* BaPdS2(110) with a magnesium silicon arsenide (101) overlayer: ML-r²SCAN+rVV10 (remark: this method failed a lab check) work of separation 0.73 J/m²